A fitted model's guesses for materials that may not exist (not calculations).

Crystal & Functional & Remark & Result \\
\hline
a-Si–As–S (33 at.% Si, 11 at.% As and 56 at.% S) & ML-HSE06 hybrid DFT & a learned potential made the glass & predicted band gap Eg excluding band-tail states 3.2 eV \\
amorphous Ge14Sb20Si66 & ML-HSE06 hybrid DFT & a learned potential made the glass & predicted band gap Eg excluding band-tail states 1.7 eV \\
a-Si0.43Y0.36Al0.21Ox & ML-r2SCAN meta-GGA & a learned potential made the glass & predicted gap with tail states 4.6 eV \\
amorphous Sb64Ta23Al13 oxynitride with 38% N & ML-r2SCAN meta-GGA & a learned potential made the glass & predicted gap with tail states 2.1 eV \\
a-Si-La-O-N (cation ratio Si:La = 86:14, N/(N+O) = 0.17) & ML-HSE06 hybrid DFT & a learned potential made the glass & predicted gap with tail states 4.8 eV \\
amorphous Si86Al8Ti6 oxide & ML-HSE06 hybrid DFT & a learned potential made the glass & predicted gap with tail states 5.1 eV \\
a-Bi–Ge–As–Se (10 at.% Bi, 27 at.% Ge, 10 at.% As and 53 at.% Se) & ML-HSE06 hybrid DFT & a learned potential made the glass & predicted band gap Eg excluding band-tail states 1.9 eV \\
amorphous La40Al31Ti15As14 oxide & ML-r2SCAN meta-GGA & a learned potential made the glass & predicted gap with tail states 3.7 eV \\
amorphous Si67Sr29Al4 oxynitride with 10% N & ML-HSE06 hybrid DFT & a learned potential made the glass & predicted gap with tail states 4.7 eV \\
a-Al0.37Mg0.36Si0.27Ox & ML-r2SCAN meta-GGA & a learned potential made the glass & predicted gap with tail states 4.1 eV \\
amorphous Si38Mg34Al23Ti5 oxide & ML-HSE06 hybrid DFT & a learned potential made the glass & predicted gap with tail states 4.8 eV \\
a-Ga–Se (31 at.% Ga and 69 at.% Se) & ML-r2SCAN+D3 & a learned potential made the glass & predicted band gap Eg excluding band-tail states 1.6 eV \\
amorphous Si94Sr6 oxynitride with 11% N & ML-r2SCAN meta-GGA & a learned potential made the glass & predicted gap with tail states 3.9 eV \\
a-Ga–As–Sb–Te–S (10 at.% Ga, 4 at.% As, 25 at.% Sb, 12 at.% Te and 49 at.% S) & ML-r2SCAN+D3 & a learned potential made the glass & predicted band gap Eg excluding band-tail states 1.5 eV \\
amorphous As52Ti48 oxynitride with 20% N & ML-HSE06 hybrid DFT & a learned potential made the glass & predicted gap with tail states 3.0 eV \\
amorphous La63Si20Al17 oxide & ML-r2SCAN meta-GGA & a learned potential made the glass & predicted gap with tail states 4.2 eV \\
a-SiLaOx (Si:La = 84:16) & ML-HSE06 hybrid DFT & a learned potential made the glass & predicted gap with tail states 5.9 eV \\
amorphous Sb44La29Ti27 oxynitride with 20% N & ML-HSE06 hybrid DFT & a learned potential made the glass & predicted gap with tail states 3.3 eV \\
a-Ge–Si–Sb–Se (17 at.% Ge, 23 at.% Si, 43 at.% Sb and 17 at.% Se) & ML-r2SCAN+D3 & a learned potential made the glass & predicted band gap Eg excluding band-tail states 1.1 eV \\
amorphous Ge22Si12Te66 & ML-r2SCAN+D3 & a learned potential made the glass & predicted band gap Eg excluding band-tail states 1.0 eV \\
amorphous Si72Ta28 oxynitride with 31% N & ML-HSE06 hybrid DFT & a learned potential made the glass & predicted gap with tail states 3.3 eV \\
amorphous Si48La37Ta15 oxynitride with 5% N & ML-HSE06 hybrid DFT & a learned potential made the glass & predicted gap with tail states 5.0 eV \\
a-Al0.52Mg0.28Ta0.2Ox & ML-r2SCAN meta-GGA & a learned potential made the glass & predicted gap with tail states 4.0 eV \\
a-Ge-Sc-Al-O-N (cation ratio Ge:Sc:Al = 63:22:15, N/(N+O) = 0.15) & ML-HSE06 hybrid DFT & a learned potential made the glass & predicted gap with tail states 4.1 eV \\